A fitted model's guesses for real and hypothetical materials:

[ML-DFT-r2SCAN] silver magnesium yttrium fluoride (Ag₂MgYF₇) (Imm2): highest polar longitudinal frequency = 553 cm-1
[ML-r2SCAN+rVV10 and r2SCAN] lead selenide (PbSe₂) (Fdd2): highest polar longitudinal frequency = 212 cm-1
[ML-PBEsol+U] gallium silver oxide (GaAgO₃) (R3̄c): highest polar longitudinal frequency = 617 cm-1
[ML-r2SCAN and r2SCAN+rVV10] Cs2Rb2ZnBi2 (R-3m): highest polar longitudinal frequency = 248 cm-1